Surrogate-model predictions

Crystal & Method & Interface separation energy [J/m²] \\
\hline
Sb(0001) [R-3m] covered by NiGe(001) [Pnma] & ML-estimated r²SCAN+rVV10 & 0.92 \\
Fm-3m Th(110) on Pnma PdSi(101) & ML-estimated r²SCAN+rVV10 & 2.87 \\